Surrogate-model predictions for known or invented materials (not calculations)

ML-r2SCAN meta-GGA run on Fe2PdPt3Rh10 in F-43m finished: color coordinate L* = 89.5
ML-r2SCAN meta-GGA run on PdPtV₂ in P2₁ finished: color coordinate L* = 81.7
ML-r2SCAN meta-GGA run on CaCoZnS₂ in P4/mmm finished: color coordinate L* = 58.9
ML-r2SCAN meta-GGA run on Ca₂BaAl₂ in Immm finished: color coordinate L* = 78.9
ML-r2SCAN meta-GGA run on Pd₆Ag₅Sn in Immm finished: color coordinate L* = 81.2
ML-r2SCAN meta-GGA run on Nb2Au8P in P4/mmm finished: color coordinate L* = 79.4
ML-r2SCAN meta-GGA run on Ca5Ni2Ag in I4/mcm finished: color coordinate L* = 82.3
ML-r2SCAN+rVV10 run on Sr₂AlTe₂ in Ibam finished: color coordinate L* = 52.4
ML-r2SCAN meta-GGA run on MgPt₂SnS₆ in Cmmm finished: color coordinate L* = 68.6
ML-r2SCAN meta-GGA run on Ba2BiCu2O5 in C2/m finished: color coordinate L* = 46.5
ML-r2SCAN meta-GGA run on SrLa2HfP4 in P2/m finished: color coordinate L* = 65.5
ML-r2SCAN meta-GGA run on Ba₃Rh₄Zn₂ in C2/m finished: color coordinate L* = 76.2
ML-r2SCAN+rVV10 run on Ba₂GaBi₃ in Pmm2 finished: color coordinate L* = 72.2
ML-r2SCAN meta-GGA run on HoCo₂In in Pmma finished: color coordinate L* = 78.1
ML-r2SCAN+rVV10 run on SrPb₂As₂ in R3̄m finished: color coordinate L* = 73.3
ML-r2SCAN meta-GGA run on Zr₃ScGa₄Pt₂Au₁₂ in P4/mmm finished: color coordinate L* = 79.4
ML-r2SCAN meta-GGA run on ordered BaLa₂In₃.₅Ga₅.₅ in Fm3̄m finished: color coordinate L* = 84.6
ML-r2SCAN meta-GGA run on LaHfIn₂Si₂ in I4mm finished: color coordinate L* = 78.8
ML-r2SCAN meta-GGA run on LaYGaCo6 in P4/mmm finished: color coordinate L* = 80.0
ML-r2SCAN meta-GGA run on SrPo₃O₄ in Pm3̄n finished: color coordinate L* = 71.2
ML-r2SCAN meta-GGA run on Ni2WIn in Fm-3m finished: color coordinate L* = 76.4
ML-r2SCAN meta-GGA run on Au₅Al₃ in Immm finished: color coordinate L* = 86.1
ML-r2SCAN meta-GGA run on Ca₁₉Au₈N₇ in Fm3̄m finished: color coordinate L* = 65.0
ML-r2SCAN meta-GGA run on La₆Sc₁₂Sn₂₂Pd₅ in P1̄ finished: color coordinate L* = 77.2
ML-r2SCAN meta-GGA run on CrMnIrTi in F4̄3m finished: color coordinate L* = 79.2
ML-r2SCAN meta-GGA run on Zr₄Co₆Si₅Rh₂ in P4₂/mmc finished: color coordinate L* = 77.2
ML-r2SCAN meta-GGA run on MoCoIr₂ in Cmcm finished: color coordinate L* = 84.3
ML-r2SCAN meta-GGA run on NbMnFe₂ in P4/mmm finished: color coordinate L* = 80.4
ML-r2SCAN meta-GGA run on Ag4Zn4In in I4/mmm finished: color coordinate L* = 91.0
ML-r2SCAN meta-GGA run on Ba3Rh4Ga4 in I-43m finished: color coordinate L* = 73.4
ML-r2SCAN meta-GGA run on Zr₂RhIrAl₄ in Amm2 finished: color coordinate L* = 77.8
ML-r2SCAN meta-GGA run on YNiGe₃ in Fmm2 finished: color coordinate L* = 80.1